LiHf2N3 (Cmcm), neutral N vacancy, N-rich by ML-r²SCAN -> defect formation energy 3.1 eV
tetragonal MnFe$_2$O$_6$ (P4$_2$/mnm), neutral O vacancy, oxygen chemical potential at its upper limit by ML-r²SCAN -> defect formation energy 1.1 eV
orthorhombic Ba$_2$SnTe$_5$ (Pnma), neutral Ba vacancy, barium chemical potential at its upper limit by ML-r²SCAN+rVV10 -> defect formation energy 5.5 eV
CaY4CdCu4O12 (I4/mmm), neutral Ca vacancy, Ca-rich by ML-r²SCAN -> defect formation energy 7.2 eV